## MnZrO₃ (space group R-3, rhombohedral)
ML-r2SCAN+U results
widest phonon gap: 11 cm-1